Calculated results with some random noise added

* monoclinic HfO₂, indium atom occupying a hafnium lattice site complexed with an oxygen vacancy: approximate HSE06 hybrid DFT (remark: the host may rearrange around In_Hf(+1)) binding energy Eb for Fermi level at the host's own trapped hole's level (isolated defects minus complex) 0.65 eV
* monoclinic ZrO₂, hafnium atom occupying a zirconium lattice site complexed with a titanium atom occupying a zirconium lattice site: approximate HSE06 hybrid DFT (remark: the host may rearrange around Ti_Zr(+2)) binding energy Eb for Fermi level at the host's own trapped hole's level (isolated defects minus complex) 0.02 eV
* β-Ga₂O₃, calcium atom occupying a gallium lattice site complexed with a fluorine atom occupying an oxygen lattice site: approximate HSE06 hybrid DFT donor level (0/+1) above Ev 0.1 eV
* α-Al₂O₃ (R3̄c), fluorine atom occupying an oxygen lattice site complexed with a zirconium atom occupying an aluminum lattice site: approximate HSE06 hybrid DFT binding energy Eb for neutral defects (isolated defects minus complex) 1.96 eV
* GaN (P63mc), Hf migration by the interstitial mechanism, wurtzite, charge +4: approximate HSE06 hybrid DFT (remark: In r2SCAN a form with the displaced host atom further from the guest, or the host further rearranged, lies up to 0.2 eV below the lowest compact form) migration energy in the (0 0 1) plane 1.7 eV
* α-quartz SiO2 (P3221), N on O's site next to Zr on Si's site: approximate HSE06 hybrid DFT binding energy Eb for (N_O-Zr_Si)⁺¹ from N_O⁺¹ + Zr_Si⁰ (isolated defects minus complex) -0.02 eV
* wurtzite AlN (P6₃mc), germanium atom occupying an aluminum lattice site complexed with a magnesium atom occupying an aluminum lattice site: approximate HSE06 hybrid DFT binding energy Eb for Fermi level at the valence band maximum (isolated defects minus complex) 0.36 eV
* zincblende GaAs (F4̄3m), arsenic vacancy: approximate HSE06 hybrid DFT (remark: v_As can rearrange into a lower defect) transition level (+1/+3) above Ev 0.01 eV
* rutile GeO2 (P42/mnm), Al on Ge's site next to Al on Ge's site: approximate HSE06 hybrid DFT binding energy Eb for (Al_Ge-Al_Ge)⁰ from Al_Ge⁰ + Al_Ge⁰ (isolated defects minus complex) 0.15 eV
* cubic Sc₂O₃ (Ia3̄), nitrogen atom occupying an oxygen lattice site complexed with an oxygen vacancy: approximate HSE06 hybrid DFT (remark: N_O–v_O(+6) may not be converged) binding energy Eb for (N_O-V_O)⁺⁶ from N_O⁺⁴ + V_O⁺² (isolated defects minus complex) -1.52 eV
* h-BN (P6₃/mmc), magnesium atom occupying a boron lattice site complexed with a boron vacancy: approximate HSE06 hybrid DFT (remark: Mg_B–v_B(-1) has rearranged away from the named sites; Mg_B–v_B can rearrange into a lower defect; v_B can rearrange into a lower defect) binding energy Eb for Fermi level in the middle of the gap (isolated defects minus complex) 1.96 eV
* zincblende InP, oxygen atom occupying a phosphorus lattice site complexed with a phosphorus vacancy: approximate HSE06 hybrid DFT (remark: the host may rearrange around O_P–v_P(0)) binding energy Eb for neutral defects (isolated defects minus complex) 1.13 eV
* ZrSiO4 (I41/amd), F on O's site next to F on O's site: approximate HSE06 hybrid DFT (remark: the host may rearrange around F_O–F_O(-1)) double acceptor level (-2/-1) above Ev 6.1 eV
* 4H-SiC, interstitial hydrogen (Hᵢ) diffusion, singly negative: approximate r2SCAN meta-GGA migration energy in the (0 0 1) plane 2.7 eV
* HfZrO4 (Pc), F on O's site next to a vacancy of O, an ordered alloy: approximate HSE06 hybrid DFT transition level (-3/0) above Ev 4.74 eV
* C-type Y₂O₃, hafnium atom occupying an yttrium lattice site complexed with interstitial hydrogen: approximate HSE06 hybrid DFT binding energy Eb for (Hf_Y-Hᵢ)⁰ from Hf_Y⁺¹ + Hᵢ⁻¹ (isolated defects minus complex) 0.41 eV